Surrogate-model predictions

Calculations on the Si (110) [Fd-3m]/Ag2BaS2 (0001) [P-3m1] interface with ML-r²SCAN+rVV10 yield a work of separation of 1.2 J m-2.
Calculations on the Co (10-10) [P63/mmc]/Co2FeAl (110) [Fm-3m] interface with ML-r²SCAN+rVV10 yield a work of separation of 4.5 J m-2.